{"formula": "In0.3125Ga0.6875As0.9375Sb0.0625–In0.0625Ga0.9375As0.4375Sb0.5625 heterointerface, (001) orientation, at the in-plane lattice constant of InAs0.0625P0.9375", "xc": "ML-HSE06 + spin-orbit coupling", "remark": "this method failed a lab check", "electron barrier from the first layer into the second [eV]": 0.4}
{"formula": "glassy aluminum titanium tantalum oxide (Al0.59Ti0.3Ta0.11O1.76)", "xc": "ML-DFT-r2SCAN", "remark": "a learned potential made the glass", "static dielectric constant": 15}
{"formula": "Ce8Ga14TiRuCl36", "sg": "P1, #1", "xc": "ML-r2SCANh", "formation energy [eV/atom]": -1.8}
{"formula": "InAlN2", "sg": "Pna21", "case": "C on N's site", "xc": "ML-r2SCAN with HSE06 band edges", "remark": "further charges may be stable", "transition level above valence band (0/-1) [eV]": 1.4}
{"formula": "Ba5As2O2", "sg": "P4/mmm, #123", "xc": "ML-DFT-r2SCAN", "electronic permittivity": 7.2}
{"formula": "KNi2Se3", "sg": "R-3m, #166", "xc": "ML-HSEsol", "estimated band gap [eV]": 1.2}
{"formula": "LiGaGe7", "sg": "P-43m, #215", "xc": "ML-DFT-r2SCAN", "bulk modulus [GPa]": 63}
{"formula": "MgS/AlP on GaAs(001)", "xc": "ML-HSE06 + spin-orbit coupling", "remark": "this method failed a lab check", "hole barrier from the first layer into the second [eV]": -1.8}
{"formula": "Sc13Zr15", "sg": "P42/m", "xc": "ML-DFT-r2SCAN", "estimated band gap [eV]": 0.0}
{"formula": "BaCuCrF7", "sg": "Cc", "xc": "ML-r2SCAN+U", "mean electron effective mass [m_e]": 20}
{"formula": "ZnIn2Te2S2", "sg": "C2, #5", "case": "(100)-oriented surface, from the bulk band edges", "xc": "ML-DFT-r2SCAN", "ionization energy [eV]": 6.0}
{"formula": "KTaO3–SrSnO3 heterointerface, (001) orientation, at the in-plane lattice constant of Ba0.5Ca0.5TiO3", "xc": "an ML model of a dielectric-dependent hybrid + spin-orbit coupling", "remark": "this method failed a lab check", "electron barrier from the first layer into the second [eV]": 0.4}
{"formula": "bilayer Ca2N", "xc": "ML-r2SCAN+rVV10", "remark": "this method failed a lab check", "work of separation [J/m²]": 0.50}
{"formula": "glassy S-Te-As-Ca (26 at.% Te, 17 at.% As and 9 at.% Ca, balance S)", "xc": "ML-DFT-HSE06", "remark": "a learned potential made the glass", "estimated gap without tail states [eV]": 1.9}
{"formula": "monolayer PdSe2 on Au(111)", "xc": "ML-r2SCAN+rVV10 with HSE06 band edges", "remark": "this method failed a lab check", "electron barrier [eV]": 0.9}
{"formula": "K3PaU2As6", "sg": "C2/m, #12", "xc": "ML-DFT-HSE06", "estimated band gap [eV]": 1.4}
{"formula": "CaAlO2", "sg": "P41212, #92", "case": "(104)-oriented surface", "xc": "ML-DFT-r2SCAN", "ionization energy [eV]": 3.5}
{"formula": "single-layer Sb2Te3 in contact with Nb (110)", "xc": "ML-r2SCAN+rVV10 with HSE06 band edges", "remark": "this method failed a lab check", "electron barrier [eV]": -0.2}
{"formula": "SrSc2Te4", "sg": "Pnma", "xc": "ML-r2SCAN+rVV10", "bulk modulus [GPa]": 48}
{"formula": "single-layer α-In2Se3 (tetrahedral In down) in contact with As (01-12)", "xc": "ML-r2SCAN+rVV10 with HSE06 band edges", "remark": "this method failed a lab check", "electron barrier [eV]": 0.5}
{"formula": "V3Sb on AlN(10-10)", "xc": "ML-DFT-r2SCAN", "interface energy [J/m²]": 2.4}
{"formula": "film of Rh (001) on N-terminated ε-Fe2N-type Ta2N (0001)", "xc": "ML-r2SCAN+rVV10", "remark": "this method failed a lab check", "work of separation [J/m²]": 3.2}
{"formula": "AuCu3/GaN (0001)", "xc": "ML-DFT-r2SCAN", "interface energy [J/m²]": 1.5}
{"formula": "amorphous Si54Al32Ti14 oxynitride with 32% N", "xc": "ML-DFT-r2SCAN", "remark": "a learned potential made the glass", "estimated gap with tail states [eV]": 2.1}